# Estimates from a network trained on simulations for real and hypothetical materials (not first-principles results)

Q: What does ML-r2SCAN shifted to the HSE06 gap give for silver zinc phosphate (#82)?
A: The c-axis refractive index at 589 nm is 1.7.

Task: estimate the ML-r2SCAN+U shifted to the HSE06 gap result for cobalt titanium trioxide (#148).
Answer: c-axis refractive index at 589 nm 2.3

Q: What does ML-r2SCAN shifted to the HSE06 gap give for AlSnPO6 (P-31c)?
A: The c-axis refractive index at 589 nm is 1.9.

Q: What does ML-r2SCAN shifted to the HSE06 gap give for CuGa4As4S (#160)?
A: The c-axis refractive index at 589 nm is 3.2.